Calculated results with some random noise added

## AlN in P63mc, +1 state of P substituting N and migrating via a N vacancy, wurtzite
approximate r2SCAN results
migration energy (within the (0 0 1) plane): 5.15 eV

## HfO2 in Pca21, Br interstitial, q = -1, polar orthorhombic
approximate HSE06 results
remark: In r2SCAN a form with the displaced host atom further from the guest, or the host further rearranged, lies up to 0.3 eV below the lowest compact form
migration enthalpy (along [0 0 1]): 0.88 eV

## α-Al2O3, C_Al substitutional defect next to a single F atom replacing O
approximate HSE06 results
remark: C_Al–F_O can rearrange into a lower defect
ε(+1/0) above the valence band maximum: 4.45 eV

## diamond cubic Si in Fd-3m, complex of a single Cu interstitial and the Ga-on-Si substitution at nearest-neighbour separation
approximate HSE06 results
binding energy, neutral complex from neutral partners: 1.94 eV